Machine-learning estimates, not calculations

Compound  Theory  Remark  Interfacial work of separation [J/m2]
cubic Ni(111)/orthorhombic YCuS2(100) stack  estimated r²SCAN+rVV10  this method failed a lab check: work of separation  1.76
cubic V3Sb(100)/cubic PbTiO3(100) stack  estimated r²SCAN+rVV10  this method failed a lab check: work of separation  2.54
orthorhombic PtSi(101)/tetragonal K2PtCl4(100) stack  estimated r²SCAN+rVV10  this method failed a lab check: work of separation  0.34
hexagonal TaS2(0001)/hexagonal TiB2(0001) stack  estimated r²SCAN+rVV10  -  3.57
Pnnm CuSe2(010) on I-42d SiO2(001)  estimated r²SCAN+rVV10  this method failed a lab check: work of separation  0.88
trigonal Ta2C(0001)/rhombohedral KPrS2(0001) stack  estimated r²SCAN+rVV10  this method failed a lab check: work of separation  0.46
trigonal Ta2C(0001)/tetragonal CuMnAs(001) stack  estimated r²SCAN+rVV10  -  4.54
cubic MgPd(110)/orthorhombic Ga(100) stack  estimated r²SCAN+rVV10  -  1.97
orthorhombic PdSe2(001)/cubic TiNiSn(100) stack  estimated r²SCAN+rVV10  -  1.86
tetragonal TiGa3(101)/cubic Al(111) stack  estimated r²SCAN+rVV10  -  2.43
hexagonal TiSe(10-10)/rhombohedral MoB2(10-14) stack  estimated r²SCAN+rVV10  -  1.89
tetragonal CuBS2(101)/orthorhombic Rh2O3(001) stack  estimated r²SCAN+rVV10  -  1.54
Pt3Sn(111) on GeO2(110) (rutile structure)  estimated r²SCAN+rVV10  this method failed a lab check: a work of adhesion's change between two substrates  0.86
I4/m Ti5Se4(110) on Fm-3m NaH(100)  estimated r²SCAN+rVV10  this method failed a lab check: work of separation  0.77
P21/m ZrSe3(001) on P63/mmc MnTe(10-12)  estimated r²SCAN+rVV10  -  0.33
cubic Fe3O4(110)/tetragonal NbP(001) stack  estimated r²SCAN+rVV10  -  3.05
hexagonal Co(0001)/cubic MgAu(110) stack  estimated r²SCAN+rVV10  -  2.73
I-43m Pd16S7(110) on Fm-3m Cu(100)  estimated r²SCAN+rVV10  -  2.97
cubic Th(110)/trigonal Ge2Sb2Te5(0001) stack  estimated r²SCAN+rVV10  this method failed a lab check: work of separation  2.67
hexagonal SrIn2P2(0001)/hexagonal InN(0001)A stack  estimated r²SCAN+rVV10  -  2.17
hexagonal ZrTe(10-10)/hexagonal KSnAs(10-10) stack  estimated r²SCAN+rVV10  this method failed a lab check: work of separation  0.49
Ga(010) on CaO(001) (rock salt structure)  estimated r²SCAN+rVV10  this method failed a lab check: a work of adhesion's change between two substrates  0.68
Pm-3m Ti3InN(100) on Fm-3m ZrC(100)  estimated r²SCAN+rVV10  -  2.71
cubic TiW(100) [bcc (100)]/hexagonal WN(10-10) stack  estimated r²SCAN+rVV10  -  3.85